Approximate values from a learned model for materials that may not exist:

Within ML-r2SCAN with HSE06 band edges, an As-for-S substitution in AgInS2 [I-42d] (remark: further charges may be stable) is found to have an acceptor ionization energy (0/-1) of 1.11 eV.

An Ag-on-Sn antisite in AgO5PSn [C2/c] was studied in ML-r2SCAN with HSE06 band edges (remark: further charges may be stable), where its acceptor ionization energy (0/-1) equals 1.35 eV.